{"compound": "Y3TiN4", "space_group": "No. 166", "system": "V_N^{0}, N-rich limit", "method": "ML-DFT (r2SCAN)", "ΔEf [eV]": 3.6}
{"compound": "Al16Ga7Fe6B", "space_group": "No. 221", "system": "V_Fe^{0}, Fe-rich limit", "method": "ML-DFT (r2SCAN)", "ΔEf [eV]": 1.0}